Estimated by a model fitted to DFT

According to estimated r2SCAN+rVV10, titanium nickel tin (110) on a Sr3BiN(110) substrate has an interfacial work of separation of 1.52 J m-2.

According to estimated r2SCAN+rVV10, Cmcm CaAg(001) on P4mm BaTiO3(110) (remark: this method failed a lab check: work of separation) has an interfacial work of separation of 1.56 J m-2.

At the estimated r2SCAN+rVV10 level, osmium(0001) on a lead selenide (111) substrate (remark: this method failed a lab check: work of separation) shows an interfacial work of separation of 1.22 J m-2.

According to estimated r2SCAN+rVV10, Hf3Si2(110) on a magnesium(10-11) substrate has an interfacial work of separation of 2.61 J m-2.

At the estimated r2SCAN+rVV10 level, YbHg(100) on an Y2BiO2(001) substrate shows an interfacial work of separation of 2.22 J m-2.

At the estimated r2SCAN+rVV10 level, scandium trialuminide (110) on a gallium arsenide (100) substrate (remark: this method failed a lab check: work of separation) shows an interfacial work of separation of 2.01 J m-2.

According to estimated r2SCAN+rVV10, PrHg(100) on a barium orthostannate (001) substrate (remark: this method failed a lab check: work of separation) has an interfacial work of separation of 1.24 J m-2.

At the estimated r2SCAN+rVV10 level, V2GaC(0001) on a cadmium diphosphide (110) substrate (remark: this method failed a lab check: work of separation) shows an interfacial work of separation of 3.49 J m-2.

According to estimated r2SCAN+rVV10, zinc thiogallate (100) on a cesium zirconium chloride (100) substrate has an interfacial work of separation of 0.17 J m-2.

According to estimated r2SCAN+rVV10, ScPd3(100) on a Zr3Te(100) substrate has an interfacial work of separation of 3.26 J m-2.

According to estimated r2SCAN+rVV10, palladium diarsenide (110) on a magnesium orthogermanate (110) substrate (remark: this method failed a lab check: work of separation) has an interfacial work of separation of 1.46 J m-2.

At the estimated r2SCAN+rVV10 level, the nickel monosilicide (111) (MnP type)/calcium(111) interface (remark: this method has passed no lab check, and failed one on pairs that react) shows an interfacial work of separation of 2.52 J m-2.

At the estimated r2SCAN+rVV10 level, Fm-3m La(100) on Fm-3m HfO2(111) (remark: this method failed a lab check: work of separation) shows an interfacial work of separation of 1.44 J m-2.

According to estimated r2SCAN+rVV10, lanthanum disilicate (001) on a manganese dioxide (101) substrate has an interfacial work of separation of 1.71 J m-2.

At the estimated r2SCAN+rVV10 level, the Li-terminated lithium aluminate (101) (γ-LiAlO2 type)/gold(111) interface (remark: this method failed a lab check: a work of adhesion's change between two substrates) shows an interfacial work of separation of 0.55 J m-2.

At the estimated r2SCAN+rVV10 level, Mo(110) on PdSi(011) (MnP structure) (remark: this method has passed no lab check, and failed one on pairs that react) shows an interfacial work of separation of 3.78 J m-2.

According to estimated r2SCAN+rVV10, tantalum(110) on a platinum manganese (101) substrate has an interfacial work of separation of 4.42 J m-2.

According to estimated r2SCAN+rVV10, nickel(100) on a lanthanum indate (100) substrate (remark: this method failed a lab check: work of separation) has an interfacial work of separation of 1.98 J m-2.

At the estimated r2SCAN+rVV10 level, niobium diantimonide (001) on an iron carbide (010) substrate shows an interfacial work of separation of 3.57 J m-2.

According to estimated r2SCAN+rVV10, Pnma Ba3GeO(010) on I41/a BaMoO4(112) has an interfacial work of separation of 0.91 J m-2.

According to estimated r2SCAN+rVV10, Nb2AlC(0001) on an aluminum arsenide (110) substrate (remark: this method failed a lab check: work of separation) has an interfacial work of separation of 2.88 J m-2.

At the estimated r2SCAN+rVV10 level, Pt3Te4(0001) on a bismuth(0001) substrate shows an interfacial work of separation of 0.45 J m-2.

At the estimated r2SCAN+rVV10 level, the Ta-terminated tantalum nitride (0001) (ε-TaN structure)/scandium(0001) interface (remark: this method has passed no lab check, and failed one on pairs that react) shows an interfacial work of separation of 4.28 J m-2.

According to estimated r2SCAN+rVV10, P63mc CdSe(10-10) on I4/mmm Rb2HgO2(110) has an interfacial work of separation of 0.46 J m-2.

According to estimated r2SCAN+rVV10, LaMg(110) on a lithium peroxide (11-20) substrate (remark: this method failed a lab check: work of separation) has an interfacial work of separation of 6.17 J m-2.

According to estimated r2SCAN+rVV10, P21/m ZrS3(001) on R-3m NaYS2(10-14) has an interfacial work of separation of 0.34 J m-2.

At the estimated r2SCAN+rVV10 level, LuIr2(111) on a SrMg(111) substrate shows an interfacial work of separation of 2.87 J m-2.

At the estimated r2SCAN+rVV10 level, BaPdS2(110) on an aluminum phosphide (110) substrate shows an interfacial work of separation of 0.6 J m-2.

According to estimated r2SCAN+rVV10, dicobalt boride (101) on a magnesium chloride (0001) substrate (remark: this method failed a lab check: work of separation) has an interfacial work of separation of 0.38 J m-2.

At the estimated r2SCAN+rVV10 level, trinickel silicide (111) on a PrCd(111) substrate shows an interfacial work of separation of 2.74 J m-2.

According to estimated r2SCAN+rVV10, LuIr2(100) on a nickel monoaluminide (110) substrate has an interfacial work of separation of 3.69 J m-2.

At the estimated r2SCAN+rVV10 level, the pentamolybdenum trisilicide (101) (W5Si3 type)/strontium(111) interface (remark: this method has passed no lab check, and failed one on pairs that react) shows an interfacial work of separation of 2.2 J m-2.